Task: estimate the ML-r2SCAN meta-GGA result for Th5N4H8 (C2/c) (remark: without LO-TO splitting).
Answer: maximum zone-center phonon frequency (no LO-TO splitting) 1329 cm⁻¹

Q: What does ML-r2SCAN+rVV10 with HSE06 band edges give for the Bi_i defect in Bi6WO12 (R-3) (defect formation energy minimized over growth conditions) (remark: further charges may be stable)?
A: The formation energy with the Fermi level at midgap is 2.6 eV.

Q: What does ML-r2SCAN meta-GGA give for MgGa2O4 (C2)?
A: The predicted bandgap energy is 3.2 eV.

Task: estimate the ML-r2SCAN meta-GGA result for YSiF7 (P2_1) (temp. 300 K).
Answer: lattice thermal conductivity without isotope scattering 2.3 W m⁻¹ K⁻¹